Estimates, from a fitted model

Example 2.3. Re0.9Ti0.1Si1.67 has an ML-estimated Debye θ of 439 K.
Example 2.3. K0.9Na0.1F has an ML-estimated C_12 of 14.6 GPa.
Example 2.3. K4N19Zn4 has an ML-estimated band gap energy of 3.99 electron-volts.
Example 2.3. AsC has an ML-estimated work function Φ of 5.28 eV.